tetragonal TlBaAgSnSe4 (space group No. 82)
functional: ML-r2SCAN+rVV10 shifted to the HSE06 gap
birefringence at a wavelength of 589 nm: 0.34

K2ZnBr3Cl (space group Immm)
functional: ML-r2SCAN+rVV10 shifted to the HSE06 gap
birefringence at a wavelength of 589 nm: 0.046

trigonal BiGaV2O8 (space group No. 164)
functional: ML-r2SCAN shifted to the HSE06 gap + spin-orbit coupling
birefringence at a wavelength of 589 nm: 0.087

tetragonal Al2TeS4 (space group No. 87)
functional: ML-r2SCAN+rVV10 shifted to the HSE06 gap
birefringence at a wavelength of 589 nm: 0.81